film of cubic gold(111) on tetragonal digallium pentatelluride (100) | ML-r2SCAN+rVV10 (remark: this method failed a lab check) | interfacial work of separation: 0.79 J/m2
Pnma Sr2Si(100) on R-3m KNdSe2(0001) | ML-r2SCAN+rVV10 (remark: this method failed a lab check) | interfacial work of separation: 0.73 J/m2
film of tetragonal CdZnTe2(100) [zincblende (110)] on orthorhombic tin monosulfide (100) | ML-r2SCAN+rVV10 (remark: this method failed a lab check) | interfacial work of separation: 0.26 J/m2
film of orthorhombic tantalum monoboride (010) on hexagonal sodium antimonide (0001) | ML-r2SCAN+rVV10 (remark: this method failed a lab check) | interfacial work of separation: 1.25 J/m2
film of orthorhombic SrCaSi(001) on cubic VFeSb(110) | ML-r2SCAN+rVV10 (remark: this method failed a lab check) | interfacial work of separation: 1.81 J/m2
film of cubic LuMg(100) on hexagonal molybdenum ditelluride (0001), coincidence cell 2 | ML-r2SCAN+rVV10 (remark: this method failed a lab check) | interfacial work of separation: 1.30 J/m2
I41md NbAs(001) on F-43m CdS(110) | ML-r2SCAN+rVV10 (remark: this method failed a lab check) | interfacial work of separation: 2.42 J/m2
P42/nmc ZrO2(100) on R-3m Sb2Te3(0001) | ML-r2SCAN+rVV10 (remark: this method failed a lab check) | interfacial work of separation: 0.44 J/m2
C2/c SrGa4O7(100) on Cc Cu2GeSe3(010) | ML-r2SCAN+rVV10 (remark: this method failed a lab check) | interfacial work of separation: 1.25 J/m2
R-3 ScCl3(0001) on Pnma ZrPtGe(101) | ML-r2SCAN+rVV10 (remark: this method failed a lab check) | interfacial work of separation: 0.67 J/m2
P-3m1 HfS2(0001) on I-42d CuGaS2(103) | ML-r2SCAN+rVV10 (remark: this method failed a lab check) | interfacial work of separation: 0.28 J/m2
film of tetragonal dicobalt boride (101) on 4H silicon carbide (11-20) | ML-r2SCAN+rVV10 (remark: this method failed a lab check) | interfacial work of separation: 3.42 J/m2
film of cubic potassium zinc fluoride (100) on tetragonal strontium disulfide (112) | ML-r2SCAN+rVV10 (remark: this method failed a lab check) | interfacial work of separation: 1.15 J/m2
film of monoclinic nickel tungstate (010) on cubic rubidium sulfide (111) | ML-r2SCAN+rVV10 (remark: this method failed a lab check) | interfacial work of separation: 0.39 J/m2
Fm-3m Ir(100) on Pa-3 RuS2(100) | ML-r2SCAN+rVV10 (remark: this method failed a lab check) | interfacial work of separation: 3.20 J/m2
film of cubic lithium chloride (100) on rhombohedral MgB9N(0001) | ML-r2SCAN+rVV10 (remark: this method failed a lab check) | interfacial work of separation: 0.38 J/m2
film of orthorhombic nickel diantimonide (101) on trigonal silica(10-10), coincidence cell 4 | ML-r2SCAN+rVV10 (remark: this method failed a lab check) | interfacial work of separation: 1.35 J/m2
film of hexagonal chromium antimonide (10-10) on cubic germanium(110), coincidence cell 4 | ML-r2SCAN+rVV10 (remark: this method failed a lab check) | interfacial work of separation: 1.69 J/m2
film of cubic lithium fluoride (100) on orthorhombic AlGaN2(010) [wurtzite (10-10)] | ML-r2SCAN+rVV10 (remark: this method failed a lab check) | interfacial work of separation: 0.68 J/m2
film of cubic HoMg(100) on tetragonal AlGaAs2(001) [zincblende (100)], coincidence cell 3 | ML-r2SCAN+rVV10 (remark: this method failed a lab check) | interfacial work of separation: 2.63 J/m2
film of cubic potassium selenide (110) on tetragonal Ba2ZrO4(001) | ML-r2SCAN+rVV10 (remark: this method failed a lab check) | interfacial work of separation: 0.45 J/m2
P-6m2 GaSe(0001) on Fd-3m MgAl2O4(110) | ML-r2SCAN+rVV10 (remark: this method failed a lab check) | interfacial work of separation: 0.32 J/m2
film of tetragonal tantalum dioxide (100) on CsGdSe2(10-14) [R-3m] | ML-r2SCAN+rVV10 (remark: this method failed a lab check) | interfacial work of separation: 0.76 J/m2
film of cubic PdGa(111) on cubic tantalum(110), coincidence cell 3 | ML-r2SCAN+rVV10 (remark: this method failed a lab check) | interfacial work of separation: 3.98 J/m2
film of cubic niobium monoxide (100) on tetragonal AlInAs2(100) [zincblende (110)] | ML-r2SCAN+rVV10 (remark: this method failed a lab check) | interfacial work of separation: 2.21 J/m2
P42/mnm TiO2(110) on Pnma LaYO3(001) | ML-r2SCAN+rVV10 (remark: this method failed a lab check) | interfacial work of separation: 1.89 J/m2
film of rhombohedral Ti8C5(01-12) on trigonal SrGeTeO6(11-22) | ML-r2SCAN+rVV10 (remark: this method failed a lab check) | interfacial work of separation: 3.97 J/m2
film of hexagonal lithium peroxide (0001) on orthorhombic disilicon dinitride oxide (100), coincidence cell 2 | ML-r2SCAN+rVV10 (remark: this method failed a lab check) | interfacial work of separation: 1.15 J/m2
film of cubic diiridium phosphide (110) on orthorhombic nickel monosilicide (111) | ML-r2SCAN+rVV10 (remark: this method failed a lab check) | interfacial work of separation: 3.77 J/m2
film of hexagonal copper scandium oxide (10-10) on platinum pernitride (110) [Pa-3] | ML-r2SCAN+rVV10 (remark: this method failed a lab check) | interfacial work of separation: 1.47 J/m2
film of tetragonal diplatinum silicide (112) on rhombohedral GST124(0001) | ML-r2SCAN+rVV10 (remark: this method failed a lab check) | interfacial work of separation: 0.87 J/m2
film of orthorhombic iron diarsenide (010) on tetragonal silver pertechnetate (001) | ML-r2SCAN+rVV10 (remark: this method failed a lab check) | interfacial work of separation: 0.82 J/m2